Estimates, from a fitted model

Columns: ML-estimated thermal conductivity [W/mK]; ML-estimated formation enthalpy [eV/atom]; ML-estimated melting point [K]; ML-estimated indentation hardness [GPa]; ML-estimated shear modulus [GPa]
Sm2Gd3I15 = 0.55, -1.60, 960, 0.81, 8.7
Li0.95Ni0.05C12 = 90, -0.01, 1900, 25.0, 98
Rb4B6Si3Te17 = 1.1, -0.32, 830, 2.02, 9.2
Cd4MnS5 = 3.9, -0.81, 1500, 1.41, 17.0
ZrCuSnS4 = 1.2, -1.03, 1300, 2.47, 25.4
Ca3GaSb3 = 1.5, -0.92, 1400, 2.79, 23.9
LaSb0.8As0.2Se2O = 1.2, -1.78, 1200, 1.79, 24.4
TiNiAs = 5.3, -0.79, 1700, 6.4, 71